Machine-learning estimates, not calculations

Calculations on mobile interstitial Co carrying total charge 0 in SiC (3C) with surrogate r2SCAN yield a kinetic barrier to long-range diffusion of 1.85 eV.
Calculations on P_int with charge +1 in germanium with surrogate r2SCAN yield a rate-limiting migration barrier of 0.45 eV.
With ML-estimated HSE06, we obtain for interstitial Ru atoms in the +1 charge state in AlAs (zinc-blende) a rate-limiting migration barrier of 1.06 eV.